Mo (space group Im-3m), dilute Al solute
functional: ML-DFT (r2SCAN)
enthalpy of solution from the pure element: -0.65 eV

W (space group Pm-3n), dilute Sn solute
functional: ML-DFT (r2SCAN)
enthalpy of solution from the pure element: 1.64 eV